Surrogate-model predictions

Calculations on the CsCl-type YAg(110)/hexagonal ZnO(11$\bar{2}$0) interface with ML-predicted r2SCAN+rVV10 (remark: this method failed a lab check: work of separation) yield a work of separation per unit area of 2.4 J/m².
With ML-predicted r2SCAN+rVV10, we obtain for the tetragonal SrNb$_4$O$_6$(001)/cubic HfO$_2$(111) interface (remark: this method failed a lab check: work of separation) a work of separation per unit area of 1.44 J/m².
With ML-predicted r2SCAN+rVV10, we obtain for Pm-3m MgAg(100) on P42/mnm MgF2(101) (remark: this method failed a lab check: work of separation) a work of separation per unit area of 0.64 J/m².
With ML-predicted r2SCAN+rVV10, we obtain for Ni(001) on HfO2(100) (polar orthorhombic hafnia structure) (remark: this method failed a lab check: a work of adhesion's change between two substrates) an interface separation energy of 1.79 J/m².